Estimated by a model fitted to DFT

Si, Na–Sb complex (Na<sub>i</sub>–Sb<sub>Si</sub>) by ML-HSE06 (remark: shallow levels aren't counted) → trap level E<sub>t</sub> − E<sub>v</sub> (0/2+) 0.98 eV
beta-Ga2O3 (C2/m), N on O's site next to Se on O's site by estimated HSE06 (remark: shallow levels aren't counted) → trap level E<sub>t</sub> − E<sub>v</sub> (-/+) 2.54 eV
HfZrO4 (Pc), Al on Zr's site next to Sr on Hf's site, an ordered alloy by ML-predicted HSE06 (remark: shallow levels aren't counted) → trap level E<sub>t</sub> − E<sub>v</sub> (-/0) 1.06 eV
α-quartz SiO2 (P3221), C on O's site next to Cd on Si's site by ML-estimated HSE06 (remark: shallow levels aren't counted) → trap level E<sub>t</sub> − E<sub>v</sub> (2-/-) 5.63 eV
beta-Si<sub>3</sub>N<sub>4</sub> (P6<sub>3</sub>/m), Mn–Be complex (Mn<sub>i</sub>–Be<sub>i</sub>) by ML-HSE06 (remark: shallow levels aren't counted) → trap level E<sub>t</sub> − E<sub>v</sub> (2-/-) 5.59 eV
wurtzite GaN (P63mc), Ba on Ga's site next to Be on Ga's site by estimated HSE06 (remark: shallow levels aren't counted) → trap level E<sub>t</sub> − E<sub>v</sub> (-/0) 1.13 eV
2H-MoS2 (P63/mmc), Be on Mo's site next to I on S's site by ML-predicted HSE06 (remark: shallow levels aren't counted) → trap level E<sub>t</sub> − E<sub>v</sub> (-/0) 0.19 eV
rhombohedral LaAlO3 (R-3c), P on La's site next to Si on Al's site by ML-HSE06 (remark: shallow levels aren't counted) → trap level E<sub>t</sub> − E<sub>v</sub> (-/+) 4.02 eV